These calculated values have been blurred a little, so none is exact

approximate HSE06 predicts that the oxygen vacancy in Hf0.5Zr0.5O2 in hafnia's polar orthorhombic form, with Hf and Zr in alternate (001) planes has a +2/+1 thermodynamic level (from VBM) of 4.26 eV. approximate HSE06 predicts that Au occupying one Si site in the first coordination shell of a single B atom replacing Si in Si-I has a (-1/-2) level measured from the valence band maximum of 1.25 eV. approximate HSE06 predicts that a complex of a Ta atom occupying a Mo site and a vacant S site in bulk 2H-MoS2 (remark: at or just beyond a band edge in HSE06) has a 0/-1 charge-state transition energy above the VBM of -0.05 eV. approximate HSE06 predicts that the nearest-neighbour pair of a vacant N site and the C-on-B substitution in c-BN (remark: C_B–v_N can rearrange into a lower defect) has a transition level above valence band (+2/+1) of 2.15 eV. approximate HSE06 predicts that O on S's site next to interstitial H in bulk 2H-WS2 (remark: at or just beyond a band edge in HSE06) has a 0/-1 charge-state transition energy above the VBM of 1.5 eV. approximate HSE06 gives the Al_Hf-Ta_Hf complex in monoclinic HfO2 (remark: the host may rearrange around Al_Hf–Ta_Hf(+2)) a +2/+1 charge-state transition energy above the VBM of 0.13 eV. approximate HSE06 predicts that the 1NN complex of a vacant Zn site with one Mg atom in place of a host Zn atom in wurtzite ZnO in P63mc has a (0/-1) level measured from the valence band maximum of 0.62 eV. approximate HSE06 predicts that one Hf atom in place of a host Ga atom immediately neighbouring a vacancy left by a missing O atom in β-Ga2O3 (remark: at or just beyond a band edge in HSE06) has a location of ε(+1/0) above the valence band edge of 4.75 eV.